Formula	Space group	Theory	Refractive index n (λ → ∞)
Se13H11V3O3S	C2	ML-r²SCAN+rVV10 shifted to the HSE06 gap	2.36
BaLaAgTeSe2	Cmcm, no. 63	ML-r²SCAN+rVV10 shifted to the HSE06 gap	2.56
barium chromate	Cmcm, no. 63	ML-r²SCAN shifted to the HSE06 gap	1.94
C10H16Se4O7Zn	P-1, no. 2	ML-r²SCAN+rVV10 shifted to the HSE06 gap	1.83
Sn2GeTeSe2	Pnma, no. 62	ML-r²SCAN+rVV10 shifted to the HSE06 gap	4.04
LiCuZnGeO4	Pc, no. 7	ML-r²SCAN shifted to the HSE06 gap	1.89
Ba12WSe3O24	P21/m	ML-r²SCAN shifted to the HSE06 gap	1.93
FeGe2O4	Imma, no. 74	ML-r²SCAN+U shifted to the HSE06 gap	2.29
Hf3Cr2Nb(PO4)6	Cc, no. 9	ML-r²SCAN+U shifted to the HSE06 gap	1.74
C14H12ClNiTi2O4	C2/c, no. 15	ML-r²SCAN+rVV10 shifted to the HSE06 gap	1.92
Pa2OBr8	Immm	ML-r²SCAN+rVV10 shifted to the HSE06 gap	1.98
LiTi2Ga2Ag3O8	Imm2, no. 44	ML-r²SCAN+U shifted to the HSE06 gap	2.35
CsBa(BH4)3	P2_12_12, no. 18	ML-r²SCAN shifted to the HSE06 gap	1.583
LiMg2AlCo2H12	P2_1/c, no. 14	ML-r²SCAN shifted to the HSE06 gap	2.23
Sr3TlP2O9	P6_3/mmc, no. 194	ML-r²SCAN shifted to the HSE06 gap	1.80
cesium lithium zinc antimonide CsLiZn2Sb2	P-3m1, no. 164	ML-r²SCAN+rVV10 shifted to the HSE06 gap	3.15